Properties predicted by machine learning (not first-principles results)

When a LaMg (111)/Si13C2 (0001) [R-3m] junction is calculated with ML-r2SCAN+rVV10 (remark: this method failed a lab check), the work of separation is 2.92 J/m².

We ran ML-r2SCAN+rVV10 on I4/m Ti5Te4(100) on R-3m Bi2Te3(0001) (remark: this method failed a lab check) and found that its work of separation is 0.18 J/m².

We ran ML-r2SCAN+rVV10 on a Sr3P2O8 (0001)/InS (101) junction (remark: this method failed a lab check) and found that its work of separation is 0.65 J/m².

We ran ML-r2SCAN+rVV10 on a Ge2As2Te5 (0001)/Au (100) junction, lattice match 2 (remark: this method failed a lab check) and found that its work of separation is 1.04 J/m².

When a Ge2Sb2Te5 (0001)/CuAu3 (111) junction is calculated with ML-r2SCAN+rVV10 (remark: this method failed a lab check), the work of separation is 0.91 J/m².

When Fm-3m KI(110) on C2/c CaAl4O7(100) is calculated with ML-r2SCAN+rVV10 (remark: this method failed a lab check), the work of separation is 0.53 J/m².

We ran ML-r2SCAN+rVV10 on an AlNbO4 (001)/Si (100) junction, lattice match 2 (remark: this method failed a lab check) and found that its work of separation is 0.86 J/m².

When Fm-3m CoSi2(111) on Pm-3m BaSnO3(110) is calculated with ML-r2SCAN+rVV10 (remark: this method failed a lab check), the work of separation is 2.10 J/m².

We ran ML-r2SCAN+rVV10 on a Nb3S4 (10-10)/ScPdSb (110) junction (remark: this method failed a lab check) and found that its work of separation is 1.42 J/m².

We ran ML-r2SCAN+rVV10 on an AlInP2 (100) [zincblende (110)]/WS2 (0001) junction (remark: this method failed a lab check) and found that its work of separation is 0.24 J/m².

We ran ML-r2SCAN+rVV10 on P63/mcm Hf5Si3(0001) on Pnma InSbS3(001) (remark: this method failed a lab check) and found that its work of separation is 2.96 J/m².

We ran ML-r2SCAN+rVV10 on a LaNi2 (100)/CdZnTe2 (100) [zincblende (110)] junction (remark: this method failed a lab check) and found that its work of separation is 1.66 J/m².